Properties predicted by machine learning (not first-principles results)

We ran ML-DFT-r2SCAN on a SrFe2Ge2(110) slab (#139) and found that its adsorption energy of H by r2SCAN is -0.3 eV.
We ran ML-DFT-r2SCAN on AgMgInF6 (P42nm) and found that its mean electron effective mass is 0.5 m_e.
When a film of Cu(001) on MgAl2O4(001) is calculated with ML-r2SCAN+rVV10 with HSE06 band edges, the electron barrier is 3.1 eV.
When the (110) surface of MgAl2TiN4 (Pmn21) is calculated with ML-DFT-r2SCAN, the ionization energy is 5.2 eV.
When the In0.375Al0.625As0.875P0.125–ZnSe heterointerface grown on InP(001) is calculated with ML-HSE06+SOC (remark: this method failed a lab check), the hole barrier from the first layer into the second is 0.4 eV.
When LaBi7As6S21 (#11) is calculated with ML-DFT-HSE06, the estimated band gap is 1.9 eV.
When Gd3Y2Ta3Nb2S20 (#70) is calculated with ML-r2SCAN, with HSE06's ε∞, the static dielectric constant is 20.
We ran ML-DFT-r2SCAN on a dilute solid solution of hafnium in molybdenum and found that its heat of solution from its element is -0.5 eV.
When FeCuGe3Rh (#185) is calculated with ML-DFT-r2SCAN, the formation energy is -0.1 eV/atom.
When oxygen in titanium at 500 K is calculated with ML-DFT-r2SCAN, the free energy of segregation to grain boundaries is -0.1 eV.
We ran ML-DFT-HSE06 on a K2Sn(SO4)2(0001) slab (#166) (from the bulk band edges) and found that its ionization energy is 5.4 eV.
When Fm-3m Au(100) on I-42d MgSiAs2(001) is calculated with ML-r2SCAN+rVV10 (remark: this method failed a lab check), the work of separation is 1.8 J/m².
When the Sr0.5Ca0.5HfO3–AgNbO3 heterointerface grown on KTa0.5Nb0.5O3(001) is calculated with an ML model of a dielectric-dependent hybrid+SOC (remark: this method failed a lab check), the hole barrier from the first layer into the second is -1.2 eV.
We ran ML-r2SCAN+rVV10 on glassy Hf-Li-O (cation ratio Hf:Li = 89:11) (remark: a learned potential made the glass) and found that its formation energy is -3.7 eV/atom.
We ran ML-r2SCAN+U+rVV10 on VLiO3 (#62) and found that its shear modulus is 28 GPa.
We ran ML-DFT-r2SCAN on Zr7Te2As7Ru2 (#62) and found that its formation energy is -1.0 eV/atom.
When InGa3N4(010) [wurtzite (11-20)] covered by Ni(111) is calculated with ML-r2SCAN+rVV10 (remark: this method failed a lab check), the work of separation is 2.4 J/m².
We ran ML-PBE0 on manganese(II) chloride (#205) and found that its static dielectric constant is 10.
We ran ML-DFT-r2SCAN on a neutral O vacancy in Cs3Sr2PuO6 (C2/m) (O-rich) and found that its formation energy is 5.0 eV.
When glassy Ge24.7Hf9.4Al5.1O30.4N30.4 is calculated with ML-r2SCAN with HSE06's shift (remark: a learned potential made the glass; this method failed a lab check), the estimated Tauc gap is 3.5 eV.
We ran ML-DD-RSH-CAM on BaLa2Te4 (#62) and found that its estimated band gap is 1.7 eV.
When a dilute solid solution of germanium in hafnium (#194) is calculated with ML-DFT-r2SCAN, the heat of solution from its element is -0.6 eV.
We ran an ML model of a dielectric-dependent hybrid+SOC on the NaSbO3–Ba0.5Pb0.5SnO3 heterointerface grown on LSAT(001) (remark: this method failed a lab check) and found that its electron barrier from the first layer into the second is 0.7 eV.
When amorphous Al69B22H9 at 2.249 g/cm³ is calculated with ML-r2SCAN+rVV10 (remark: a learned potential made the glass), the Young's modulus is 119 GPa.